Approximate values from a learned model for materials that may not exist (not calculations).

an ML model of a dielectric-dependent hybrid+SOC gives a LaxBi1−xLuO3 (x = 0.5)/BaxCa1−xHfO3 (x = 0.5) heterostructure, strained to BaHf0.25Ti0.75O3 (001) (remark: this method failed a lab check) an electron barrier from the first layer into the second of 0.67 eV.